ML-r²SCAN+U predicts that CuNiGaF6 (P-31c) (absolute temperature 300 K) has a four-phonon percentage of the total scattering rate of heat-carrying phonons of 16.6.

ML-r²SCAN gives Sr2Sn2Ge6WO21 (Cc) (absolute temperature 300 K) a four-phonon percentage of the total scattering rate of heat-carrying phonons of 16.3.

ML-r²SCAN gives CN2 (Pa-3) (absolute temperature 300 K) a four-phonon percentage of the total scattering rate of heat-carrying phonons of 7.9.

ML-r²SCAN gives ordered Rb0.5Li0.5LaCl4 (I4_1/a) (absolute temperature 300 K) a four-phonon percentage of the total scattering rate of heat-carrying phonons of 10.7.

ML-r²SCAN+rVV10 predicts that KGaGeS4 (P2_1) (absolute temperature 300 K) has a four-phonon percentage of the total scattering rate of heat-carrying phonons of 18.4.

ML-r²SCAN gives NaOsO3 (Pnma) (at 300 K) a four-phonon percentage of the total scattering rate of heat-carrying phonons of 8.6.

ML-r²SCAN gives CaMnP2Pb2O11 (P2_1/m) (absolute temperature 300 K) a four-phonon percentage of the total scattering rate of heat-carrying phonons of 15.6.

ML-r²SCAN predicts that TaTiInSbIr (Immm) (absolute temperature 300 K) has a four-phonon percentage of the total scattering rate of heat-carrying phonons of 5.12.

ML-r²SCAN+rVV10 gives KGdSe2 (R-3m) (absolute temperature 300 K) a four-phonon percentage of the total scattering rate of heat-carrying phonons of 10.7.

ML-r²SCAN gives Nd3VO7 (Pnma) (at 300 K) a four-phonon percentage of the total scattering rate of heat-carrying phonons of 10.1.

ML-r²SCAN predicts that PdP2 (C2/c) (at 300 K) has a four-phonon percentage of the total scattering rate of heat-carrying phonons of 6.1.

ML-r²SCAN+U predicts that CrGeNbO6 (Cm) (absolute temperature 300 K) has a four-phonon percentage of the total scattering rate of heat-carrying phonons of 3.51.

ML-r²SCAN predicts that InBi2O4I (P21) (at 300 K) has a four-phonon percentage of the total scattering rate of heat-carrying phonons of 11.5.

ML-r²SCAN predicts that Ba14Nd7HfGa9O40 (Cc) (at 300 K) has a four-phonon percentage of the total scattering rate of heat-carrying phonons of 15.0.

ML-r²SCAN gives Sr4Cu4S11 (Pmmm) (at 300 K) a four-phonon percentage of the total scattering rate of heat-carrying phonons of 12.7.

ML-r²SCAN+rVV10 predicts that ordered RbYTe0.5Se1.5 (C2) (absolute temperature 300 K) has a four-phonon percentage of the total scattering rate of heat-carrying phonons of 9.1.

ML-r²SCAN predicts that La3ScS6 (R-3) (absolute temperature 300 K) has a four-phonon percentage of the total scattering rate of heat-carrying phonons of 3.99.

ML-r²SCAN+U gives Zn3TiO5 (P1) (absolute temperature 300 K) a four-phonon percentage of the total scattering rate of heat-carrying phonons of 10.6.

ML-r²SCAN predicts that CsGdMo2O8 (P2/c) (absolute temperature 300 K) has a four-phonon percentage of the total scattering rate of heat-carrying phonons of 15.9.

ML-r²SCAN+rVV10 predicts that NaClO4·2H2O (P-1) (at 300 K) has a four-phonon percentage of the total scattering rate of heat-carrying phonons of 28.2.

ML-r²SCAN gives NdZn2InPt3O11 (P-1) (absolute temperature 300 K) a four-phonon percentage of the total scattering rate of heat-carrying phonons of 6.8.

ML-r²SCAN+U predicts that SmSn(SeO3)2Cl (P-1) (absolute temperature 300 K) has a four-phonon percentage of the total scattering rate of heat-carrying phonons of 18.9.

ML-r²SCAN+rVV10 gives SnI2 (R-3m) (absolute temperature 300 K) a four-phonon percentage of the total scattering rate of heat-carrying phonons of 16.4.

ML-r²SCAN+rVV10 gives Ba2ScSbS5 (Pnma) (absolute temperature 300 K) a four-phonon percentage of the total scattering rate of heat-carrying phonons of 6.9.

ML-r²SCAN+rVV10 gives ordered Sr0.5Ca0.5Te2 (P4/nbm) (absolute temperature 300 K) a four-phonon percentage of the total scattering rate of heat-carrying phonons of 6.8.

ML-r²SCAN+U gives NiV(AsO4)2 (P21/m) (at 300 K) a four-phonon percentage of the total scattering rate of heat-carrying phonons of 4.10.

ML-r²SCAN+rVV10 gives Ba2SiSe4 (Ama2) (absolute temperature 300 K) a four-phonon percentage of the total scattering rate of heat-carrying phonons of 15.2.

ML-r²SCAN+rVV10 gives Li7NdPa2Te10 (R3m) (absolute temperature 300 K) a four-phonon percentage of the total scattering rate of heat-carrying phonons of 16.9.

ML-r²SCAN+rVV10 gives Ca4YAsS4 (Immm) (absolute temperature 300 K) a four-phonon percentage of the total scattering rate of heat-carrying phonons of 8.5.

ML-r²SCAN gives C6H12O2N2 (P-1) (at 300 K) a four-phonon percentage of the total scattering rate of heat-carrying phonons of 21.3.

ML-r²SCAN predicts that Nb3Zn8Te2W2N13 (Cmc21) (at 300 K) has a four-phonon percentage of the total scattering rate of heat-carrying phonons of 6.4.

ML-r²SCAN gives Mg2SiS4 (Pnma) (absolute temperature 300 K) a four-phonon percentage of the total scattering rate of heat-carrying phonons of 5.23.